Estimates from a network trained on simulations for real and hypothetical materials.

Pd(111)/rock salt-structured NbC(001)
functional: ML-r2SCAN+rVV10
remark: this method failed a lab check
separation work: 3.2 J/m2

Ru(0001)/FeSi-structured CoSi(001)
functional: ML-r2SCAN+rVV10
remark: this method failed a lab check
separation work: 4.4 J/m2

TiN(001)/orthorhombic perovskite-structured SrSnO₃(001)
functional: ML-r2SCAN+rVV10
remark: this method failed a lab check
separation work: 2.0 J/m2

Y(0001) on Mo2N(001) (anti-anatase structure)
functional: ML-r2SCAN+rVV10
remark: this method failed a lab check
separation work: 3.2 J/m2